ML estimates for materials that may not exist:

ML-HSE06 run on Ga3AlO6 (space group R-3), Si on Al's site (remark: further charges may be stable) finished: transition level above valence band (+1/0) = 5.33 eV